Surrogate-model predictions

ML-HSE run on hafnium zirconate [Pc], antimony-cobalt pair (Sb_Hf–Co_i), an ordered alloy finished: association energy (Sb_Hf′ + Co_i^× → (Sb_Hf–Co_i)′, energy cost of separating the pair) = 0.41 eV
ML-HSE run on monoclinic HfO2 [P21/c], Ag on Hf's site next to interstitial O finished: association energy (Ag_Hf′ + O_i^× → (Ag_Hf–O_i)′, energy cost of separating the pair) = 1.11 eV